Q: What does ML-r2SCAN give for MgTcC$_2$ [P6$_3$/mmc, no. 194] (remark: without LO-TO splitting)?
A: The highest zone-center phonon frequency is 973 cm⁻¹.

Q: What does ML-r2SCAN+U give for Na$_3$Cu$_3$O$_4$ [P$\bar{1}$, no. 2] (remark: without LO-TO splitting)?
A: The highest zone-center phonon frequency is 602 cm⁻¹.

Task: estimate the ML-r2SCAN result for K$_5$NbInC$_8$N$_9$ [P$\bar{1}$, no. 2] (remark: without LO-TO splitting).
Answer: highest zone-center phonon frequency 2253 cm⁻¹

Q: What does ML-r2SCAN give for Sc$_4$Ni$_9$GeP$_4$ [Amm2, no. 38] (remark: without LO-TO splitting)?
A: The highest zone-center phonon frequency is 400 cm⁻¹.

Q: What does ML-r2SCAN give for BaSbF$_5$ [Cmce, no. 64] (remark: without LO-TO splitting)?
A: The highest zone-center phonon frequency is 530 cm⁻¹.

Q: What does ML-r2SCAN give for Mg2Al6Cu2O13 [P212121] (remark: without LO-TO splitting)?
A: The highest zone-center phonon frequency is 813 cm⁻¹.

Q: What does ML-r2SCAN give for GdTaNb3Fe3O16 [P21/m] (remark: without LO-TO splitting)?
A: The highest zone-center phonon frequency is 867 cm⁻¹.

Task: estimate the ML-r2SCAN result for GdCuS2 [P21/c] (remark: without LO-TO splitting).
Answer: highest zone-center phonon frequency 320 cm⁻¹

Task: estimate the ML-r2SCAN result for KMgP$_3$O$_9$ [P31c, no. 159] (remark: without LO-TO splitting).
Answer: highest zone-center phonon frequency 1314 cm⁻¹

Q: What does ML-r2SCAN give for Y3CuSiSe7 [P63] (remark: without LO-TO splitting)?
A: The highest zone-center phonon frequency is 441 cm⁻¹.

Task: estimate the ML-r2SCAN result for RaGeF6 [F-43m] (remark: without LO-TO splitting).
Answer: highest zone-center phonon frequency 632 cm⁻¹

Task: estimate the ML-r2SCAN+rVV10 result for Ca$_4$SnTe$_5$ [I4, no. 79] (remark: without LO-TO splitting).
Answer: highest zone-center phonon frequency 184 cm⁻¹